Estimates for ideal, clean interfaces

ML-r2SCAN+rVV10 gives V(110) on Y2SiO5(−111) (X2 oxyorthosilicate structure) (remark: this method failed a lab check: a work of adhesion's change between two substrates) an interface separation energy of 1.6 J/m². ML-r2SCAN+rVV10 predicts that R32 Ni3Se2(01-12) on Fm-3m K2Te(110) (remark: this method failed a lab check: work of separation) has a work of separation per unit area of 0.5 J/m². ML-r2SCAN+rVV10 gives CuAu$_3$(100) [Pm$\bar{3}$m] on top of HfIr$_3$(110) [Pm$\bar{3}$m] a work of separation per unit area of 4 J/m². ML-r2SCAN+rVV10 gives NdHg(100) [Pm$\bar{3}$m] on top of Cu$_6$Sn$_5$(001) [C2/c] a work of separation per unit area of 2.5 J/m².